Estimated by a model fitted to DFT

## Sr₂NBr(0001) on top of SnSe₂(0001)
ML-r2SCAN+rVV10 results
work of separation: 0.15 J/m2

## hexagonal MoTe₂(0001) on top of Sr₂Ge(001)
ML-r2SCAN+rVV10 results
work of separation: 0.65 J/m2

## I-42d CdGeAs2(100) on P63mc AlN(0001)B
ML-r2SCAN+rVV10 results
work of separation: 1.85 J/m2

## Fd-3m PrMg2(100) on Pm-3m PdCu3(111)
ML-r2SCAN+rVV10 results
work of separation: 2.71 J/m2

## Cu(111)/Mo₂N(101) (anti-anatase structure)
ML-r2SCAN+rVV10 results
remark: this method has passed no lab check, and failed one on pairs that react
work of separation: 2.81 J/m2

## Ho(0001) on top of SrAl₄O₇(100)
ML-r2SCAN+rVV10 results
remark: this method failed a lab check: work of separation
work of separation: 1.67 J/m2

## Y(0001) on Re-ended ReB2(0001) (rhenium diboride structure)
ML-r2SCAN+rVV10 results
remark: this method has passed no lab check, and failed one on pairs that react
work of separation: 3.48 J/m2

## YSi(001) on top of TmAu(110)
ML-r2SCAN+rVV10 results
work of separation: 1.97 J/m2

## Sr(101̄0) on top of ThN(111)
ML-r2SCAN+rVV10 results
work of separation: 1.54 J/m2

## P63/mmc Zr(0001) on P63/mmc LaSeF(0001)
ML-r2SCAN+rVV10 results
remark: this method failed a lab check: work of separation
work of separation: 1.2 J/m2

## Pd₇Se₂(001) on top of Zr₃Te(110)
ML-r2SCAN+rVV10 results
work of separation: 4.72 J/m2

## P4/mmm CoPt(100) on P63mc MgTe(10-10)
ML-r2SCAN+rVV10 results
remark: this method failed a lab check: work of separation
work of separation: 1.59 J/m2

## P63/mmc SrAgP(0001) on Cmcm La3TaO7(110)
ML-r2SCAN+rVV10 results
work of separation: 2.1 J/m2

## FePt(001) on top of SmSI(0001)
ML-r2SCAN+rVV10 results
remark: this method failed a lab check: work of separation
work of separation: 0.85 J/m2

## Ta₂C(101̄0) on top of RuO₂(100)
ML-r2SCAN+rVV10 results
work of separation: 5.96 J/m2

## LiPb(112̄0) on top of V₈N(100)
ML-r2SCAN+rVV10 results
work of separation: 2.43 J/m2